Sc<sub>3</sub>Ge<sub>2</sub> (space group P6<sub>3</sub>/m), (10-10) facet | ML-r2SCAN | work function: 3.86 eV
Sc4RuNi2Sn (space group R-3m) | ML-r2SCAN | bulk modulus: 111 GPa
K<sub>2</sub>As<sub>2</sub>Se<sub>3</sub>S (space group Immm), at 300 K | ML-r2SCAN+rVV10 | isotopically pure lattice thermal conductivity: 0.54 W/(m K)
MgCdCo6Te2Se8 (space group Pnma), Mg on Cd's site, in the growth that favours it most | ML-r2SCAN+rVV10 with HSE06 band edges (remark: further charges may be stable) | formation energy with Fermi level in mid gap: 0.11 eV